Machine-learning estimates, not calculations

{"formula": "wurtzite gallium mononitride", "sg": "No. 186", "case": "substitutional iron impurity at the gallium site paired with a substitutional tellurium impurity at the nitrogen site", "xc": "surrogate HSE", "complex binding energy for Fe_Ga× + Te_N•• ⇌ (Fe_Ga-Te_N)•• (> 0 is attractive) [eV]": 0.86}
{"formula": "bixbyite diindium trioxide", "sg": "No. 206", "case": "substitutional calcium impurity at the indium site paired with a substitutional calcium impurity at the indium site", "xc": "estimated HSE", "complex binding energy for neutral defects (> 0 is attractive) [eV]": 0.9}
{"formula": "hexagonal lanthanum sesquioxide", "case": "substitutional sodium impurity at the lanthanum site paired with a substitutional phosphorus impurity at the oxygen site", "xc": "ML-estimated HSE", "complex binding energy for neutral defects (> 0 is attractive) [eV]": 4.19}
{"formula": "C", "sg": "Fd-3m", "case": "As on C's site next to interstitial Cl", "xc": "ML-HSE", "complex binding energy for As_C× + Clᵢ′ ⇌ (As_C-Clᵢ)′ (> 0 is attractive) [eV]": 1.72}
{"formula": "2H-WS2", "sg": "P63/mmc", "case": "Re on W's site next to Se on S's site", "xc": "ML-estimated HSE", "complex binding energy for EF at midgap (> 0 is attractive) [eV]": -0.11}
{"formula": "wurtzite ZnO", "sg": "P63mc", "case": "Ga on Zn's site next to Sn on Zn's site", "xc": "surrogate HSE", "complex binding energy for neutral defects (> 0 is attractive) [eV]": -0.05}
{"formula": "4H-carborundum", "case": "substitutional scandium impurity at the carbon site paired with silicon on the carbon site", "xc": "surrogate HSE", "complex binding energy for EF at the VBM (> 0 is attractive) [eV]": 0.83}
{"formula": "alpha-quartz SiO2", "sg": "P3221", "case": "Cu on Si's site next to Mg on Si's site", "xc": "estimated HSE", "complex binding energy for Cu_Si× + Mg_Si× ⇌ (Cu_Si-Mg_Si)× (> 0 is attractive) [eV]": 2.82}
{"formula": "rutile SnO2", "sg": "P42/mnm", "case": "As on Sn's site next to Ba on Sn's site", "xc": "estimated HSE", "complex binding energy for As_Sn• + Ba_Sn• ⇌ (As_Sn-Ba_Sn)•• (> 0 is attractive) [eV]": 0.73}
{"formula": "beta-trisilicon tetranitride", "sg": "No. 176", "case": "substitutional carbon impurity at the silicon site paired with beryllium in an interstitial position", "xc": "ML-HSE", "complex binding energy for C_Si′′ + Beᵢ′ ⇌ (C_Si-Beᵢ)′′′ (> 0 is attractive) [eV]": 3.82}
{"formula": "calcium difluoride", "sg": "No. 225", "case": "substitutional carbon impurity at the fluorine site paired with a native fluorine interstitial", "xc": "ML-estimated HSE", "complex binding energy for C_F•• + Fᵢ′ ⇌ (C_F-Fᵢ)• (> 0 is attractive) [eV]": 3.16}
{"formula": "zincblende gallium monoarsenide", "sg": "No. 216", "case": "substitutional magnesium impurity at the gallium site paired with iron in an interstitial position", "xc": "ML-estimated HSE", "complex binding energy for Mg_Ga′ + Feᵢ× ⇌ (Mg_Ga-Feᵢ)′ (> 0 is attractive) [eV]": 0.18}